Surrogate-model predictions

At the ML-r²SCAN+rVV10 level, tetragonal Mo$_{2}$B(001) on top of hexagonal MnAs(10$\bar{1}$0) shows a work per unit area to separate the interface into two free surfaces of 3.29 J m⁻².
According to ML-r²SCAN+rVV10, P63/mmc Be(10-11) on F-43m CdTe(110) (remark: this method failed a lab check: work of separation) has a work per unit area to separate the interface into two free surfaces of 0.72 J m⁻².
According to ML-r²SCAN+rVV10, cubic CoGa(110) on top of cubic YbHg(110) has a work per unit area to separate the interface into two free surfaces of 2.53 J m⁻².
At the ML-r²SCAN+rVV10 level, I41/amd Sn(110) on Pa-3 CuS2(100) shows a work per unit area to separate the interface into two free surfaces of 0.78 J m⁻².
According to ML-r²SCAN+rVV10, I-42d AgGaSe2(101) on R-3m CuCrO2(1-102) has a work per unit area to separate the interface into two free surfaces of 1.05 J m⁻².
At the ML-r²SCAN+rVV10 level, P4/nmm LaOF(101) on P21/m V2O5(001) shows a work per unit area to separate the interface into two free surfaces of 0.41 J m⁻².
According to ML-r²SCAN+rVV10, orthorhombic Ti$_{3}$B$_{4}$(001) on top of cubic ZnSe$_{2}$(100) (remark: this method failed a lab check: work of separation) has a work per unit area to separate the interface into two free surfaces of 3.08 J m⁻².
According to ML-r²SCAN+rVV10, Mo(110)/Al-terminated AlB$_{2}$(0001) (remark: this method has passed no lab check, and failed one on pairs that react) has a reversible work per unit area to separate the interface into two free surfaces of 4.68 J m⁻².
At the ML-r²SCAN+rVV10 level, monoclinic TaAs$_{2}$(20$\bar{1}$) on top of hexagonal Sc$_{5}$Ge$_{3}$(0001) shows a work per unit area to separate the interface into two free surfaces of 2.52 J m⁻².
According to ML-r²SCAN+rVV10, orthorhombic Pd$_{3}$Te$_{2}$(021) on top of cubic LuMg(110) has a work per unit area to separate the interface into two free surfaces of 2.99 J m⁻².
According to ML-r²SCAN+rVV10, CuAu(101)/Sr-terminated SrZrO$_{3}$(010) (remark: this method failed a lab check: a work of adhesion's change between two substrates) has a reversible work per unit area to separate the interface into two free surfaces of 0.93 J m⁻².
According to ML-r²SCAN+rVV10, rhombohedral Bi(0001) on top of tetragonal V$_{3}$B$_{2}$(100) has a work per unit area to separate the interface into two free surfaces of 2.07 J m⁻².
At the ML-r²SCAN+rVV10 level, L12 Ni$_{3}$Si(110) on top of aragonite-type LaBO$_{3}$(101) (remark: this method failed a lab check: work of separation) shows a work per unit area to separate the interface into two free surfaces of 1.53 J m⁻².
At the ML-r²SCAN+rVV10 level, I-42d MgSiAs2(001) on F-43m SiC(100) shows a work per unit area to separate the interface into two free surfaces of 3.43 J m⁻².
According to ML-r²SCAN+rVV10, cubic ZrRh$_{3}$(100) on top of cubic ScSe(100) has a work per unit area to separate the interface into two free surfaces of 2.99 J m⁻².
At the ML-r²SCAN+rVV10 level, tetragonal TiAl(101) on top of α-ThSiO$_{4}$(100) (remark: this method failed a lab check: work of separation) shows a work per unit area to separate the interface into two free surfaces of 1.28 J m⁻².
According to ML-r²SCAN+rVV10, cubic GaAs(111)A on top of trigonal MgI$_{2}$(0001) has a work per unit area to separate the interface into two free surfaces of 0.28 J m⁻².
According to ML-r²SCAN+rVV10, Pm-3m CuAu3(110) on P63/mmc BaNiO3(10-10) (remark: this method failed a lab check: work of separation) has a work per unit area to separate the interface into two free surfaces of 1.04 J m⁻².
According to ML-r²SCAN+rVV10, fcc Pt(100) on top of cubic Ge(111) (remark: this method failed a lab check: work of separation) has a work per unit area to separate the interface into two free surfaces of 3.45 J m⁻².
At the ML-r²SCAN+rVV10 level, hexagonal TaB$_{2}$(10$\bar{1}$2) on top of NaTl-type LiGa(110) shows a work per unit area to separate the interface into two free surfaces of 2.7 J m⁻².
According to ML-r²SCAN+rVV10, hexagonal Ti(0001) on top of cubic YB$_{6}$(111) has a work per unit area to separate the interface into two free surfaces of 4.42 J m⁻².
According to ML-r²SCAN+rVV10, tetragonal Mn$_{2}$Au(001) on top of hexagonal Be(10$\bar{1}$0) has a work per unit area to separate the interface into two free surfaces of 3.51 J m⁻².
According to ML-r²SCAN+rVV10, Tl(0001)/rock salt-structured TaN(001) (remark: this method has passed no lab check, and failed one on pairs that react) has a reversible work per unit area to separate the interface into two free surfaces of 1.15 J m⁻².
At the ML-r²SCAN+rVV10 level, TaN(10$\bar{1}$1) [P$\bar{6}$m2] on top of orthorhombic CoB(110) shows a work per unit area to separate the interface into two free surfaces of 4.77 J m⁻².
At the ML-r²SCAN+rVV10 level, bcc Nb(110) on top of hexagonal Tc(10$\bar{1}$0) shows a work per unit area to separate the interface into two free surfaces of 5.19 J m⁻².
According to ML-r²SCAN+rVV10, Ce(001) on TiO2(001) (anatase structure) (remark: this method failed a lab check: a work of adhesion's change between two substrates) has a reversible work per unit area to separate the interface into two free surfaces of 2.55 J m⁻².
According to ML-r²SCAN+rVV10, B2 TiRe(110) on top of monoclinic LaTaO$_{4}$(100) (remark: this method failed a lab check: work of separation) has a work per unit area to separate the interface into two free surfaces of 1.67 J m⁻².
At the ML-r²SCAN+rVV10 level, cubic PdCu$_{3}$(110) on top of tetragonal Ti$_{5}$Te$_{4}$(100) shows a work per unit area to separate the interface into two free surfaces of 1.4 J m⁻².
At the ML-r²SCAN+rVV10 level, cubic HfN(100) on top of cubic GaAs(110) (remark: this method failed a lab check: work of separation) shows a work per unit area to separate the interface into two free surfaces of 1.53 J m⁻².
At the ML-r²SCAN+rVV10 level, P4/mmm TaRu(101) on Pm-3m NiAl(110) shows a work per unit area to separate the interface into two free surfaces of 4.19 J m⁻².
According to ML-r²SCAN+rVV10, Cmce P(010) on F-43m BeSe(110) has a work per unit area to separate the interface into two free surfaces of 0.24 J m⁻².
At the ML-r²SCAN+rVV10 level, hexagonal Ti(10$\bar{1}$0) on top of cubic RhSi(100) shows a work per unit area to separate the interface into two free surfaces of 4.03 J m⁻².